# Learned estimates of DFT results for real and hypothetical materials (not simulated directly)

crystal & symmetry & method & m*$_{DOS}$,h [m0] \\
\hline
Rb4HRe3O12 & Im-3m & ML-r2SCAN & 15.9 \\
Er$_{2}$Mn$_{5}$O$_{13}$ & P$\bar{1}$ & ML-r²SCAN+rVV10 & 7.3 \\
Ba$_{2}$CaAlO$_{4}$F & Ima2 & ML-r2SCAN & 4.1 \\
Na$_{2}$Sr(SO$_{4}$)$_{2}$ & Pbcm & ML-r2SCAN & 9.6 \\
RbZnGaF$_{6}$ & Fdd2 & ML-r2SCAN & 13.7 \\
As$_{6}$O$_{13}$ & P2$_{1}$/m & ML-r2SCAN & 4.6 \\
Cs3Nd3Cd3Te10As8Se11 & P-1 & ML-r²SCAN+rVV10 & 1.97 \\
K$_{2}$AcNpO$_{6}$ & P2$_{1}$/c & ML-r2SCAN & 5.3 \\